Machine-learning estimates, not calculations

Calculations on P(i) in charge state +5 in SiC (4H) with ML-predicted r2SCAN yield a rate-limiting migration barrier of 2.83 eV.